1. Rb2Li2Co2Te7 (No. 15): ML-r2SCAN meta-GGA E_form -0.6 eV per atom